## La0.5Y0.5Al0.25Sc0.75O3/CaSnO3 on SrTiO3(001)
an ML model of a dielectric-dependent hybrid with spin–orbit coupling results
remark: this method failed a lab check
conduction band offset E_c(second layer) − E_c(first layer): -2.17 eV

## interface of AgTaO3 with AgSbO3 on a (001) SrHfO3 substrate
an ML model of a dielectric-dependent hybrid with spin–orbit coupling results
remark: this method failed a lab check
conduction band offset E_c(second layer) − E_c(first layer): -2.06 eV

## K0.5Ag0.5TaO3/CaHfO3 on SrZrO3(001)
an ML model of a dielectric-dependent hybrid with spin–orbit coupling results
remark: this method failed a lab check
conduction band offset E_c(second layer) − E_c(first layer): 2.49 eV

## interface of YScO3 with CaSnO3 on a (001) KNbO3 substrate
an ML model of a dielectric-dependent hybrid with spin–orbit coupling results
remark: this method failed a lab check
conduction band offset E_c(second layer) − E_c(first layer): -2.60 eV

## interface of NaTaxSb1−xO3 (x = 0.5) with KNbO3 on a (001) Ba0.5Sr0.5Hf0.25Sn0.75O3 substrate
an ML model of a dielectric-dependent hybrid with spin–orbit coupling results
remark: this method failed a lab check
conduction band offset E_c(second layer) − E_c(first layer): -1.28 eV

## CaSnO3/CaHfO3 on PrScO3(001)
an ML model of a dielectric-dependent hybrid with spin–orbit coupling results
remark: this method failed a lab check
conduction band offset E_c(second layer) − E_c(first layer): 2.32 eV

## PbHfO3/BaHf0.5Sn0.5O3 on KTaO3(001)
an ML model of a dielectric-dependent hybrid with spin–orbit coupling results
remark: this method failed a lab check
conduction band offset E_c(second layer) − E_c(first layer): 2.60 eV

## interface of SrSnO3 with BaxCa1−xGeO3 (x = 0.5) on a (001) LSAT substrate
an ML model of a dielectric-dependent hybrid with spin–orbit coupling results
remark: this method failed a lab check
conduction band offset E_c(second layer) − E_c(first layer): -2.02 eV

## interface of BiAlxSc1−xO3 (x = 0.75) with AgNbO3 on a (001) SrTiO3 substrate
an ML model of a dielectric-dependent hybrid with spin–orbit coupling results
remark: this method failed a lab check
conduction band offset E_c(second layer) − E_c(first layer): -0.68 eV

## LaAl0.75Sc0.25O3/AgNbO3 on YScO3(001)
an ML model of a dielectric-dependent hybrid with spin–orbit coupling results
remark: this method failed a lab check
conduction band offset E_c(second layer) − E_c(first layer): -2.96 eV

## interface of AgNbO3 with AgTaxNb1−xO3 (x = 0.25) on a (001) Sr0.5Ca0.5Zr0.75Ti0.25O3 substrate
an ML model of a dielectric-dependent hybrid with spin–orbit coupling results
remark: this method failed a lab check
conduction band offset E_c(second layer) − E_c(first layer): 0.11 eV

## KTaO3/BiInO3 on SrZr0.5Hf0.5O3(001)
an ML model of a dielectric-dependent hybrid with spin–orbit coupling results
remark: this method failed a lab check
conduction band offset E_c(second layer) − E_c(first layer): 0.51 eV

## interface of PbZrxHf1−xO3 (x = 0.5) with SrHfO3 on a (001) BaSnO3 substrate
an ML model of a dielectric-dependent hybrid with spin–orbit coupling results
remark: this method failed a lab check
conduction band offset E_c(second layer) − E_c(first layer): 1.75 eV

## interface of NaTaxNb1−xO3 (x = 0.25) with K0.5Na0.5Ta0.75Nb0.25O3 on a (001) La0.5Y0.5Ga0.25Sc0.75O3 substrate
an ML model of a dielectric-dependent hybrid with spin–orbit coupling results
remark: this method failed a lab check
conduction band offset E_c(second layer) − E_c(first layer): 0.15 eV

## AgTaO3/BaSn0.25Ge0.75O3 on BaHf0.25Ti0.75O3(001)
an ML model of a dielectric-dependent hybrid with spin–orbit coupling results
remark: this method failed a lab check
conduction band offset E_c(second layer) − E_c(first layer): -2.05 eV

## PbGeO3/LaAl0.5Lu0.5O3 on PbTiO3(001)
an ML model of a dielectric-dependent hybrid with spin–orbit coupling results
remark: this method failed a lab check
conduction band offset E_c(second layer) − E_c(first layer): 3.95 eV

## interface of CaxPb1−xSnO3 (x = 0.5) with CaZrxGe1−xO3 (x = 0.5) on a (001) LaAlO3 substrate
an ML model of a dielectric-dependent hybrid with spin–orbit coupling results
remark: this method failed a lab check
conduction band offset E_c(second layer) − E_c(first layer): 1.70 eV

## β-Al0.5In0.5GaO3/β-Al0.5Ga1.5O3 on β-Al1.5In0.5O3(001)
an ML model of a dielectric-dependent hybrid with spin–orbit coupling results
remark: this method failed a lab check
conduction band offset E_c(second layer) − E_c(first layer): 0.41 eV

## interface of β-(AlxGa1−x)2O3 (x = 0.625) with β-Al1.5In0.25Ga0.25O3 on a (001) β-Al1.25Ga0.75O3 substrate
an ML model of a dielectric-dependent hybrid with spin–orbit coupling results
remark: this method failed a lab check
conduction band offset E_c(second layer) − E_c(first layer): -0.34 eV

## NaSbO3/KTaO3 on LaInO3(001)
an ML model of a dielectric-dependent hybrid with spin–orbit coupling results
remark: this method failed a lab check
conduction band offset E_c(second layer) − E_c(first layer): 1.41 eV

## interface of Ba0.5Pb0.5Zr0.25Ti0.75O3 with NaSbO3 on a (001) BiAl0.25Sc0.75O3 substrate
an ML model of a dielectric-dependent hybrid with spin–orbit coupling results
remark: this method failed a lab check
conduction band offset E_c(second layer) − E_c(first layer): -1.03 eV

## interface of CaxPb1−xHfO3 (x = 0.5) with PbSnO3 on a (001) Ba0.5Pb0.5SnO3 substrate
an ML model of a dielectric-dependent hybrid with spin–orbit coupling results
remark: this method failed a lab check
conduction band offset E_c(second layer) − E_c(first layer): -1.88 eV

## interface of β-Ga2O3 with β-(AlxGa1−x)2O3 (x = 0.625) on a (−201) β-Al0.75Ga1.25O3 substrate
an ML model of a dielectric-dependent hybrid with spin–orbit coupling results
remark: this method failed a lab check
conduction band offset E_c(second layer) − E_c(first layer): 1.07 eV

## Ba0.5Ca0.5TiO3/KTaO3 on Ba0.5Pb0.5TiO3(001)
an ML model of a dielectric-dependent hybrid with spin–orbit coupling results
remark: this method failed a lab check
conduction band offset E_c(second layer) − E_c(first layer): 0.07 eV

## interface of β-(AlxGa1−x)2O3 (x = 0.75) with β-Al1.25In0.5Ga0.25O3 on a (010) β-Ga2O3 substrate
an ML model of a dielectric-dependent hybrid with spin–orbit coupling results
remark: this method failed a lab check
conduction band offset E_c(second layer) − E_c(first layer): -1.08 eV

## interface of β-Al1.25In0.5Ga0.25O3 with β-(AlxGa1−x)2O3 (x = 0.75) on a (010) β-Al0.75Ga1.25O3 substrate
an ML model of a dielectric-dependent hybrid with spin–orbit coupling results
remark: this method failed a lab check
conduction band offset E_c(second layer) − E_c(first layer): 1.22 eV

## interface of LaScO3 with PbHfxSn1−xO3 (x = 0.5) on a (001) PbZrO3 substrate
an ML model of a dielectric-dependent hybrid with spin–orbit coupling results
remark: this method failed a lab check
conduction band offset E_c(second layer) − E_c(first layer): -1.94 eV

## interface of YInO3 with AgNbO3 on a (001) AgNbO3 substrate
an ML model of a dielectric-dependent hybrid with spin–orbit coupling results
remark: this method failed a lab check
conduction band offset E_c(second layer) − E_c(first layer): -2.06 eV

## KTa0.5Nb0.5O3/La0.5Bi0.5AlO3 on LaScO3(001)
an ML model of a dielectric-dependent hybrid with spin–orbit coupling results
remark: this method failed a lab check
conduction band offset E_c(second layer) − E_c(first layer): 0.97 eV

## interface of KxAg1−xNbO3 (x = 0.5) with KNbO3 on a (001) GdScO3 substrate
an ML model of a dielectric-dependent hybrid with spin–orbit coupling results
remark: this method failed a lab check
conduction band offset E_c(second layer) − E_c(first layer): -0.08 eV

## interface of β-(AlxGa1−x)2O3 (x = 0.375) with β-(AlxGa1−x)2O3 (x = 0.625) on a (001) β-Al0.5Ga1.5O3 substrate
an ML model of a dielectric-dependent hybrid with spin–orbit coupling results
remark: this method failed a lab check
conduction band offset E_c(second layer) − E_c(first layer): 0.48 eV

## interface of KxNa1−xNbO3 (x = 0.5) with AgNbO3 on a (001) CaZr0.5Ti0.5O3 substrate
an ML model of a dielectric-dependent hybrid with spin–orbit coupling results
remark: this method failed a lab check
conduction band offset E_c(second layer) − E_c(first layer): -0.07 eV